Learned estimates of DFT results for materials that may not exist (not simulated directly).

Q: What does ML-DD-RSH-CAM give for a Ge dopant on a Ta site (Ge_Ta) in Zn2TaN3 in Cmc21 (remark: further charges may be stable)?
A: The transition level above valence band (+1/0) is 0.55 eV.

Q: What does ML-r2SCAN give for a (100) slab of Nb7B6N3 in Cmmm?
A: The work function is 3.76 eV.